Neural-network predictions for materials that may not exist

Compound	Space group	Theory	CBM effective mass [m_e]
BaCdSnTe₃	No. 70	ML-r²SCAN+rVV10	0.39